Surrogate-model predictions

film of tetragonal TiGa$_3$(112) on orthorhombic HfGe$_2$(010)
functional: ML-estimated r2SCAN+rVV10
work of separation: 2.8 J/m²